Output of a DFT surrogate for possibly hypothetical materials

compound, space group, functional, effective mass (holes) [m_0]
BaSrYAsO6, F-43m, ML-r2SCAN, 2.19